Surrogate-model predictions

{"formula": "CuZn(110) on LaAlO3(10−14) (rhombohedral perovskite structure)", "xc": "estimated r2SCAN+rVV10", "remark": "this method failed a lab check: a work of adhesion's change between two substrates", "W_sep [J m-2]": 1.09}
{"formula": "orthorhombic SrCaGe(001) deposited on rhombohedral NaInSe2(01-12)", "xc": "estimated r2SCAN+rVV10", "W_sep [J m-2]": 1.02}